The following values are all machine-learning estimates of the named functional's results, rather than calculations or measurements. Some random noise has been added.

Checked the ML-predicted HSE06 pairing energy (positive if bound) for neutral defects for Zn substituting for Si paired with Li substituting for Zr in zircon (ZrSiO₄) and got 0.1 eV.
Our ML-predicted r2SCAN estimate of the best-site segregation energy for substitutional antimony in the interfacial region of Au5Sn/SiGe (110) (remark: an idealized interface) is -0.8 eV.
ML-predicted HSE06 | the complex formed by Hf at the Zr position and Bi at the O position in zircon (ZrSiO4) | E_bind for neutral pair from neutral constituents (positive means attraction) | -0.3 eV
The short answer is that the ML-predicted r2SCAN+rVV10 relaxed work of adhesion for Ti5Si3 (10-10) coated with Ag (111), with hydrogen at a coverage of 0.80 ML at the boundary (remark: this method has passed no lab check, and failed one on pairs that react) is 1.6 J/m2.
What does ML-predicted r2SCAN+rVV10 give for the separation energy per unit area (after relaxation, impurity kept on the side that minimizes the energy) of the W (110)/rock salt-structured TaN (110) interface after the addition of phosphorus impurities at 9.8e14 cm⁻² (remark: this method has passed no lab check, and failed one on pairs that react)? 3.05 J/m2.
This section concerns an interstitial vanadium atom complexed with an interstitial hydrogen atom in α-tin(II) oxide, whose pairing energy (positive if bound) for neutral pair from neutral constituents in ML-predicted HSE06 is about 0.8 eV.
We consider F on Si's site next to La on Si's site in zinc-blende SiGe (F-43m, an ordered alloy), for which the ML-predicted HSE06 association energy for neutral defects (positive means attraction) is 3.2 eV.
Checked the ML-predicted r2SCAN segregation energy (best interface site versus semiconductor bulk, negative values favour pile-up) for the NiP/Si (110) heterointerface hosting arsenic on a host lattice site (remark: an idealized interface) and got about -1.2 eV.
For Sb (0001)/WO2 (111) with silicon at a coverage of 0.57 ML between film and substrate (remark: this method has passed no lab check, and failed one on pairs that react), the work of separation (relaxed separated slabs minus the joined interface, per unit area, with the impurity on its preferred side) expected from ML-predicted r2SCAN+rVV10 is 1.2 J/m2.
The table lists the ML-predicted HSE06 complex binding energy for neutral pair from neutral constituents (positive means attraction) for a Cr interstitial defect adjacent to C incorporated on the N sublattice in c-boron nitride as 4.72 eV.
The value we adopt for the ML-predicted HSE06 binding energy (positive if they attract) (between neutral defects) of the chlorine-copper pair (Cl_{i}–Cu_{i}) in diamond cubic Si (Fd-3m) is -0.5 eV.
For the dopant segregation energy (best interface site relative to the semiconductor interior, negative if the interface is preferred) for interstitial sulfur at the interface of Yb on SiGe (110) (remark: an idealized interface), the ML-predicted r2SCAN value is about -5.20 eV.
Question: For interstitial palladium at the boundary between Ge (100) and a film of a-PrYO3 (remark: an idealized interface; a learned potential made the glass), what is the segregation energy (minimum dopant energy over interface sites minus its energy within the semiconductor) in ML-predicted r2SCAN? Answer: -0.56 eV.
Applied to an interface between PtGe2 (CaCl2 type) and Si (100) containing an extra lithium atom between lattice sites (remark: an idealized interface), ML-predicted r2SCAN gives the interface segregation energy (referenced to the dopant inside the semiconductor, negative if the best interface site attracts it) as -0.7 eV.
With the ML-predicted r2SCAN functional, the segregation energy (dopant energy at the best interface site minus that inside the semiconductor) for the V (bcc)/SiGe (110) heterointerface hosting the Se_Si substitutional defect (remark: an idealized interface) works out to -2.7 eV.
ML-predicted HSE06 predicts the binding energy (positive if they attract) (between neutral defects) for C on Ge's site next to Hf on Ge's site in zinc-blende SiGe (F-43m, an ordered alloy) to be about 0.4 eV.
